Predictions of a model fitted to DFT for real and hypothetical materials (not calculations).

We ran ML-r2SCAN meta-GGA on the (311) surface plane of cubic MoN$_2$ (space group Fd$\bar{3}$m, No. 227) and found that its surface formation energy is 1.00 J/m².